Approximate values: calculated results with some random noise added.

Method: approximate dielectric-dependent hybrid + SOC; property: electron barrier from the first layer into the second; structure: LaAl0.25Sc0.75O3/La0.5Y0.5Al0.25Lu0.75O3 on Ba0.5Ca0.5SnO3(001) (remark: this method failed a lab check: barrier for electrons); value: about 0.7 eV.
For a system consisting of the Mg<sub>0.6875</sub>Cd<sub>0.3125</sub>S–Zn<sub>0.8125</sub>Cd<sub>0.1875</sub>S<sub>0.375</sub>Se<sub>0.625</sub> heterointerface, pseudomorphic on GaAs(001), the approximate HSE06 + SOC electron barrier from the first layer into the second is about -0.37 eV.
Using approximate HSE06 + SOC, we find that the electron barrier from the first layer into the second for the Ge<sub>0.71875</sub>Si<sub>0.28125</sub>–Ge<sub>0.3125</sub>Si<sub>0.6875</sub> heterointerface, pseudomorphic on Si<sub>0.5</sub>Ge<sub>0.5</sub>(001) is -0.49 eV.
In the case of the Ge<sub>0.9375</sub>Si<sub>0.0625</sub>–Cd<sub>0.625</sub>Zn<sub>0.375</sub>S heterointerface, pseudomorphic on Ge(110) (remark: this method failed a lab check: barrier for electrons), the electron barrier from the first layer into the second from approximate HSE06 + SOC is -0.2 eV.
For the electron barrier from the first layer into the second for the LaSc<sub>0.75</sub>Al<sub>0.25</sub>O<sub>3</sub>–CaSnO<sub>3</sub> heterointerface, pseudomorphic on SrTiO<sub>3</sub>(001) (remark: this method failed a lab check: barrier for electrons), the approximate dielectric-dependent hybrid + SOC value is about -1.8 eV.
The value we adopt for the approximate HSE06 + SOC electron barrier from the first layer into the second of the GaP<sub>0.5625</sub>As<sub>0.4375</sub>–In<sub>0.0625</sub>Al<sub>0.875</sub>Ga<sub>0.0625</sub>P heterointerface, pseudomorphic on AlP<sub>0.875</sub>Sb<sub>0.125</sub>(110) is -0.13 eV.
Result for the In<sub>0.0625</sub>Al<sub>0.9375</sub>As<sub>0.5</sub>P<sub>0.5</sub>–Ge heterointerface, pseudomorphic on Ge(110) (remark: this method failed a lab check: barrier for electrons), approximate HSE06 + SOC level, electron barrier from the first layer into the second: 0.3 eV.
Method: approximate HSE06 + SOC; property: electron barrier from the first layer into the second; structure: the InP<sub>0.5</sub>As<sub>0.5</sub>–Al<sub>0.5</sub>In<sub>0.5</sub>As heterointerface, pseudomorphic on InP(001); value: 0.2 eV.
The short answer is that the approximate dielectric-dependent hybrid + SOC electron barrier from the first layer into the second for β-Al0.25In0.25Ga1.5O3/β-Al0.5Ga1.5O3 on β-Al0.5Ga1.5O3(−201) is about 0.2 eV.
Here the electron barrier from the first layer into the second for the KNbO<sub>3</sub>–Na<sub>0.5</sub>K<sub>0.5</sub>TaO<sub>3</sub> heterointerface, pseudomorphic on BaHf<sub>0.25</sub>Ti<sub>0.75</sub>O<sub>3</sub>(001) (remark: this method failed a lab check: barrier for electrons) is given by approximate dielectric-dependent hybrid + SOC as 0.86 eV.
In this work, the electron barrier from the first layer into the second for the Al<sub>0.6875</sub>Ga<sub>0.3125</sub>As<sub>0.375</sub>Sb<sub>0.625</sub>–In<sub>0.125</sub>Ga<sub>0.875</sub>As<sub>0.4375</sub>Sb<sub>0.5625</sub> heterointerface, pseudomorphic on InP(001) at the approximate HSE06 + SOC level is about -0.46 eV.
In this work, the electron barrier from the first layer into the second for the MgSe<sub>0.75</sub>S<sub>0.25</sub>–GaSb<sub>0.8125</sub>As<sub>0.1875</sub> heterointerface, pseudomorphic on InP(110) (remark: this method failed a lab check: barrier for electrons) at the approximate HSE06 + SOC level is about -0.39 eV.
Result for InAs/Al0.0625Ga0.9375Sb on InAs(001), approximate HSE06 + SOC level, electron barrier from the first layer into the second: 1.08 eV.
For reference, the approximate HSE06 + SOC electron barrier from the first layer into the second for the Ga<sub>0.8125</sub>In<sub>0.1875</sub>P–Al<sub>0.9375</sub>Ga<sub>0.0625</sub>As<sub>0.3125</sub>P<sub>0.6875</sub> heterointerface, pseudomorphic on In<sub>0.1875</sub>Ga<sub>0.8125</sub>P(001) is about -0.44 eV.
